crystal; method; interface energy [J/m^2]
film of CoAs on AlGaAs2(110); ML-r²SCAN; 1.14
film of ZrOs on Si(100); ML-r²SCAN; 0.71
film of ZrAg on In2AsP(001); ML-r²SCAN; -0.99
film of BaSi6 on BeTe(001); ML-r²SCAN; -0.81